Rough figures, taken from calculations and perturbed at random

We ran approximate HSE06 on substitutional N on the O site as a nearest neighbour of one F atom in place of a host O atom in bixbyite In2O3 and found that its transition level above valence band (+2/+1) is 1.49 eV.

We ran approximate HSE06 on O on N's site next to Ti on Al's site in wurtzite AlN and found that its location of ε(+2/+1) above the valence band edge is 2.2 eV.

We ran approximate HSE06 on the nearest-neighbour pair of the V_Si defect and the F-on-O substitution in quartz (SiO2) (space group P3221) (remark: F_O–v_Si(-3) may not be converged) and found that its thermodynamic charge transition level (-2/-3) from the valence band is 4.75 eV.

When Mg substituting for Hf in HfZrO4 (space group Pc) (an ordered alloy) is calculated with approximate HSE06 (remark: the host may rearrange around Mg_Hf(+1); a lower state of Mg_Hf(+1) may be missing; the host may rearrange around Mg_Hf(0)), the transition level above valence band (+1/0) is 0.54 eV.

When C on O's site next to C on O's site in monoclinic HfO2 is calculated with approximate HSE06 (remark: a level of C_O–C_O may be missing), the transition level above valence band (+1/0) is 3.87 eV.

When one F atom in an interstitial position directly beside one F atom in an interstitial position in wurtzite GaN is calculated with approximate HSE06 (remark: the host may rearrange around F_i–F_i(+2); a lower state of F_i–F_i(+2) may be missing; the host may rearrange around F_i–F_i(+1)), the E(+2/+1) − E_VBM is 1.86 eV.

When Ti replacing a Ga atom beside N replacing an O atom in monoclinic Ga2O3 is calculated with approximate HSE06 (remark: at or just beyond a band edge in HSE06), the 0/-1 thermodynamic level (from VBM) is 4.35 eV.